Wherever a method is named below, the value is a machine-learned estimate of what it would give, not a calculation or measurement. Some random noise has been added.

Checked the ML-estimated r2SCAN solute segregation energy (energy with the dopant at its preferred interface site less that with it in the semiconductor) for one Zr atom in an interstitial position at the boundary between Ge(001) and a film of W (remark: an idealized interface) and got -2.4 eV.
If you need the defect-pair binding energy (all species neutral, positive for attraction) for interstitial Pt as a nearest neighbour of Be on a host lattice site in germanium, ML-estimated HSE06 gives about 1.70 eV.
For the defect in germanium made by adding Al at an interstitial site to a cluster of two B substituted next to a vacancy, the attachment energy (one extra neutral interstitial joining a neutral cluster, positive if bound) expected from ML-estimated HSE06 is 5.98 eV.
The pair stabilization energy (energy saved by combining two neutral defects into a neutral complex) that ML-estimated HSE06 assigns to a complex of F at an interstitial site and an interstitial Cu atom at nearest-neighbour separation in hexagonal La2O3 is 3.66 eV.
Evaluating the binding energy (neutral pair relative to its separate neutral parts, positive if bound) for Ta substituting for Zn adjacent to B at a site normally held by Zn in wurtzite ZnO with ML-estimated HSE06 gives 0.3 eV.
For substitutional Bi at the junction of NbN and Ge(001) (remark: an idealized interface), the ML-estimated r2SCAN segregation energy (dopant energy at the best interface site minus that inside the semiconductor) is -1.4 eV.
[ML-estimated r2SCAN] The interfacial segregation energy (energy at the preferred interface site, taking the semiconductor interior as zero) for the Na interstitial placed at the Ti3Ir (relaxed from COD 1537950)-on-Si(110) interface (remark: an idealized interface) is -0.6 eV.
Within ML-estimated HSE06, the interstitial binding energy (relative to the existing neutral cluster and a distant neutral interstitial, positive if bound) for the complex formed when a single Li interstitial joins a dopant-vacancy complex of composition Se4V in Ge (Fd-3m) comes to about 1.5 eV.
The pairing energy (isolated neutral defects minus neutral pair, positive if bound) that ML-estimated HSE06 assigns to a complex of the Br-on-S substitution and one Hf atom adsorbed on the sheet at nearest-neighbour separation in monolayer MoS2 is about 2.8 eV.
We consider the first-neighbour pair formed by a single Au interstitial and Ba at a site normally held by Hf in monoclinic HfO2 (remark: all defects neutral), for which the ML-estimated HSE06 binding energy is 1.9 eV.
We consider an extra H atom between lattice sites immediately neighbouring interstitial F in GaAs (remark: all defects neutral), for which the ML-estimated HSE06 defect-pair binding energy is about 1.8 eV.
For a vacancy whose nearest neighbours include two Te and one S in Si, we find the ML-estimated HSE06 vacancy-dopant cluster binding energy (amount by which the neutral cluster lies below all its isolated neutral parts) to be 8.40 eV.
With ML-estimated r2SCAN, the dopant segregation energy (positive if the dopant prefers the semiconductor interior to every interface site) for a single Be atom replacing Si sitting between the NiGe film and the Si(001) surface (remark: an idealized interface) is -1.6 eV.
